Q: What does ML-r2SCAN meta-GGA give for Zr₃MnPd₂ (Pmmm) (remark: probably metallic, and in good metals electrons carry most of the heat)?
A: The minimum lattice thermal conductivity κ_min is 0.703 W/mK.